compound & symmetry & system & method & remark & result \\
\hline
Ca2Y2SiSnPt2 & P21 & (100) surface & ML-RPBE & - & adsorption energy of atomic sulfur at the GGA-RPBE level -2.4 eV \\
ScB2/Ge (110) Schottky contact & - & - & ML-DFT (r2SCAN) & - & specific interface energy γi 1.1 J m-2 \\
BaCaAg2F6 & P21/c & - & ML-hybrid DFT (HSE06) & - & predicted bandgap 4.2 eV \\
Mg2Si2AsSb3 & C2 & - & ML-DFT (r2SCAN) & - & electronic part of the relative permittivity at the r²SCAN level 11 \\
Sr0.5Ca0.5Zr0.75Hf0.25O3/K0.5Ag0.5Ta0.25Nb0.75O3 heterostructure, (001) orientation, at the in-plane lattice constant of BaTiO3 & - & - & an ML model of a dielectric-dependent hybrid + spin-orbit coupling & this method failed a lab check & valence band lineup (Sr0.5Ca0.5Zr0.75Hf0.25O3 measured from K0.5Ag0.5Ta0.25Nb0.75O3) -0.8 eV \\
Pbcn CaNb2O6 (010)/Fm-3m Mg2Sn (111) heterojunction, coincidence cell 3 & - & - & ML-r²SCAN+rVV10 with HSE06 band edges & - & valence band lineup (CaNb2O6 measured from Mg2Sn) -5.0 eV \\
Na0.52Al0.25Hf0.23O1.09 glass & - & - & ML-DFT (r2SCAN) & a learned potential made the glass & dielectric constant κ (static) 10 \\
amorphous Si62Sc38 oxynitride with 11% N & - & - & ML-DFT (r2SCAN) & a learned potential made the glass & ΔEf -3.0 eV per atom \\